ML-r²SCAN gives In3Ta3O6(PO3)2 (space group P-62m) a hole effective mass mh* in the (001) plane of 3.6 m₀.

ML-r2SCAN+rVV10 gives Na2GePbCl6 (space group R3) a hole effective mass mh* in the (001) plane of 1.31 m₀.

ML-r²SCAN predicts that SnPtO4 (space group I41/a) has a hole effective mass mh* in the (001) plane of 3.6 m₀.

ML-r²SCAN gives MgPdF6 (space group I4/mmm) a hole effective mass mh* in the (001) plane of 4.5 m₀.